Machine-learning estimates, not calculations

HfO2 (space group Pca21), Sr on Hf's site next to interstitial Mn; ML-HSE06; Eb for (Sr_Hf-Mn_i)[-4] formed from Sr_Hf[-2] + Mn_i[-2] (energy released on pairing) -0.19 eV